Estimates for ideal, clean interfaces

Crystal & Functional & Remark & Interface separation energy [J m⁻²] \\
\hline
Cu(111) (Fm$\bar{3}$m) on AlGaN$_2$(110) (Pmc2$_1$) [wurtzite (10-10)] & ML-predicted r²SCAN+rVV10 & this method failed a lab check: work of separation & 2 \\
Hf(0001) (P6$_3$/mmc) on SrTiO$_3$(100) (Pm$\bar{3}$m) & ML-predicted r²SCAN+rVV10 & this method failed a lab check: work of separation & 2.97 \\
Cmcm Hf3AlN(001) on Fm-3m SrCl2(111) & ML-predicted r²SCAN+rVV10 & this method failed a lab check: work of separation & 0.58 \\
Pd$_4$Se(100) (P$\bar{4}$2$_1$c) on LaPt$_2$(110) (Fd$\bar{3}$m) & ML-predicted r²SCAN+rVV10 & - & 3.25 \\